Estimates for ideal, clean interfaces

HfRu(111) [Pm$\bar{3}$m]/Nb(110) [Im$\bar{3}$m] junction / ML-estimated r2SCAN+rVV10 / ideal work of separation (W$_{sep}$): 4.56 J m-2
TiIr$_3$(100) [Pm$\bar{3}$m]/Ga$_2$AsP(100) [P$\bar{4}$m2] [zincblende (110)] junction / ML-estimated r2SCAN+rVV10 (remark: this method failed a lab check: work of separation) / ideal work of separation (W$_{sep}$): 3.31 J m-2
ZnAl$_2$S$_4$(100) [Fd$\bar{3}$m]/SrO(100) [Fm$\bar{3}$m] junction / ML-estimated r2SCAN+rVV10 / ideal work of separation (W$_{sep}$): 0.75 J m-2
Nb$_2$AlC(10$\bar{1}$0) [P6$_3$/mmc]/SrSe(100) [Fm$\bar{3}$m] junction / ML-estimated r2SCAN+rVV10 (remark: this method failed a lab check: work of separation) / ideal work of separation (W$_{sep}$): 0.7 J m-2
P63/mmc VP(10-10) on C2/c LaNbO4(110) / ML-estimated r2SCAN+rVV10 (remark: this method failed a lab check: work of separation) / ideal work of separation (W$_{sep}$): 0.49 J m-2
MoS$_2$(0001) [P6$_3$/mmc]/GaS(0001) [P6$_3$/mmc] junction / ML-estimated r2SCAN+rVV10 / ideal work of separation (W$_{sep}$): 0.29 J m-2
PbTe(100) [Fm$\bar{3}$m]/GeSe(100) [Pnma] junction / ML-estimated r2SCAN+rVV10 / ideal work of separation (W$_{sep}$): 0.4 J m-2
Fm-3m LaS(100) on I41md NbP(001) / ML-estimated r2SCAN+rVV10 / ideal work of separation (W$_{sep}$): 2.23 J m-2